# Predictions of a model fitted to DFT for known or invented materials (not calculations)

| compound | symmetry | method | formation energy [eV per atom] |
|---|---|---|---|
| trigonal intermetallic Mg6NiRh5 | P-3m1, trigonal | ML-r2SCAN meta-GGA | -0.42 |
| Y3ThZn2SnSb6 | Cm | ML-r2SCAN meta-GGA | -0.80 |
| rhombohedral PbGeS2 | R3m, rhombohedral | ML-r²SCAN+rVV10 | -0.40 |
| monoclinic Gd2MgSiO6 | P21/c, monoclinic | ML-r2SCAN meta-GGA | -3.43 |